Properties predicted by machine learning for known or invented materials.

Zr$_{2}$Cu deposited on InGaAs$_{2}$(110) by ML-DFT (r2SCAN) => interfacial energy -0.90 J m-2
tetraberyllium boride deposited on zinc oxide (000$\bar{1}$) by ML-DFT (r2SCAN) => interfacial energy -3.79 J m-2
PtBi2 on GaAs(001) by ML-DFT (r2SCAN) => interfacial energy 0.81 J m-2
Hf$_{2}$Ni deposited on aluminum arsenide (001) by ML-DFT (r2SCAN) => interfacial energy 0.32 J m-2
Ni3Ge on AlGaSb2(110) by ML-DFT (r2SCAN) => interfacial energy 0.78 J m-2
Hf$_{2}$Pd deposited on gallium nitride (000$\bar{1}$) by ML-DFT (r2SCAN) => interfacial energy -0.61 J m-2
dinickel silicide deposited on zinc oxide (10$\bar{1}$0) by ML-DFT (r2SCAN) => interfacial energy 1.23 J m-2
TaMoN deposited on SiGe(110) by ML-DFT (r2SCAN) => interfacial energy 0.61 J m-2